Calculated results with some random noise added

monoclinic hafnia, complex of a Mg dopant on a Hf site and a Ta dopant on a Hf site | approximate HSE06 hybrid DFT | binding energy (positive if they attract) (Mg_Hf(-2) + Ta_Hf(0) → Mg_Hf–Ta_Hf(-2)): -0.09 eV